Ba6 Fe3 Sb1(120) surface (P2_1/m) | ML-DFT-r2SCAN | E_ads(S) from r2SCAN -3.2 eV
Co1 Fe2 V1(001) surface (P4/mmm) | an ML model of the study of adsorption in HSE06+D4 (starting from r²SCAN's structures) | E_ads of OH (HSE06+D4) -1.5 eV
Ba1 Bi2 Sb1(5-4-13) surface (R-3) | an ML model of the study of adsorption in HSE06 (starting from r²SCAN+rVV10's structures) | C adsorption energy (HSE06) 4.5 eV
Ta2PtTe6 (C2/m), (51-1) surface | ML-DFT-r2SCAN | E_ads(S) from r2SCAN 0.1 eV
Pt8Cu3Zn5 (R-3m), (11-23) surface | ML-RPBE | ΔE_CO* (RPBE) -1.5 eV
Sr6Ca3As4P2 (Pnma), (120) surface | an ML model of the study of adsorption in HSE06 (starting from r²SCAN's structures) | ΔE_ads(CO) at the HSE06 level -0.7 eV
Ga2 La5 Pt1(121) surface (Pbam) | ML-DFT-r2SCAN | E_ads(N) from r2SCAN -2.6 eV
ordered Ba0.5Ca0.5FeAs(011) surface (P2_1/m) | ML-RPBE | C adsorption energy (RPBE) 2.8 eV
Ag1 Ga1 Te3 Zn1(010) surface (Cm) | ML-DFT-r2SCAN | E_ads of OH (r2SCAN) 0.5 eV
NaCl-type CuO(100) surface | an ML model of the study of adsorption in HSE06 (starting from r²SCAN's structures) | ΔE_ads(NH3) at the HSE06 level -0.8 eV
Li1 Nb1 O3(11-20) surface (R3c) | an ML model of the study of adsorption in HSE06 (starting from r²SCAN's structures) | ΔE_ads(OH) at the HSE06 level 1.4 eV
Al1 Fe4 Sn1(001) surface (Amm2) | ML-BEEF-vdW, on RPBE's structures | adsorption energy ΔE_N calculated with the BEEF-vdW functional -0.5 eV
Al2 Ge1 K1 Mg1 P5 Sn1(2-1-11) surface (P31m) | an ML model of the study of adsorption in HSE06 (starting from r²SCAN's structures) | H adsorption energy (HSE06) -0.4 eV
SrSn5 (P6/mmm), (10-10) surface | ML-RPBE | H adsorption energy (RPBE) 0.3 eV
Cu5Ag (P-6m2), (10-10) surface | ML-DFT-r2SCAN | E_ads(F) from r2SCAN -0.7 eV
Ga2Al7 (P-3m1), (0001) surface | ML-RPBE | Cl adsorption energy (RPBE) -0.3 eV
Be3 Fe1 Sc1(001) surface (Cmcm) | ML-RPBE | ΔE_CO* (RPBE) -2.2 eV
MnRh6Al5 (Cmmm), (010) surface | ML-RPBE | S adsorption energy (RPBE) -1.3 eV
Cu4Te5Hf (Pmmn), (100) surface | ML-RPBE | H adsorption energy (RPBE) 0.5 eV
Ni1 P1(11-22) surface (P6_3/mmc) | an ML model of the study of adsorption in HSE06+D4 (starting from r²SCAN's structures) | E_ads of CO (HSE06+D4) -0.9 eV
Ti2Fe2SnTe2Pt10 (P2/m), (001) surface | ML-RPBE | O adsorption energy (RPBE) 2.1 eV
Ba1 Cu2 O6(10-11) surface (P-31m) | ML-DFT-r2SCAN | E_ads(H) from r2SCAN -1.9 eV
Ru2NbGe (I4/mmm), (101) surface | an ML model of the study of adsorption in HSE06 (starting from r²SCAN's structures) | ΔE_ads(CO) at the HSE06 level -1.9 eV
Co4 Fe1(121) surface (I4/m) | an ML model of the study of adsorption in HSE06 (starting from r²SCAN's structures) | H adsorption energy (HSE06) -0.7 eV
SrRh2Ga9 (P6/mmm), (10-10) surface | an ML model of the study of adsorption in HSE06 (starting from r²SCAN's structures) | H adsorption energy (HSE06) -0.3 eV
Mo9 Ta3 Ti4(101) surface (P4/mmm) | ML-DFT-r2SCAN | E_ads of OH (r2SCAN) -2.1 eV
ordered In0.5Al1.5O3(10-11) surface (R32) | ML-DFT-r2SCAN | E_ads(H) from r2SCAN -0.3 eV
Ce2Ni4Ga3 (Cmce), (021) surface | ML-RPBE | O adsorption energy (RPBE) -1.8 eV
Hf4 N5 Sc1(310) surface (I4/m) | an ML model of the study of adsorption in HSE06 (starting from r²SCAN's structures) | O adsorption energy (HSE06) -1.1 eV
Ca2Au5Ga4 (Fmmm), (001) surface | an ML model of the study of adsorption in HSE06 (starting from r²SCAN's structures) | ΔE_ads(HCOO) at the HSE06 level -2.4 eV
Ag1 Pt1 Y1(130) surface (Cmcm) | ML-DFT-r2SCAN | E_ads of CH3 (r2SCAN) 0.5 eV
La3Hf6Th2ZrN12 (Cm), (010) surface | ML-RPBE | N adsorption energy (RPBE) -0.8 eV